Rough figures, taken from calculations and perturbed at random

Calculations on the B_{Si}-Si_{i} complex in Si with approximate DFT-HSE06 yield a pairing energy for B_{Si}[-] + Si_{i}[2+] -> (B_{Si}–Si_{i})[+] (energy released on pairing) of 1.08 eV.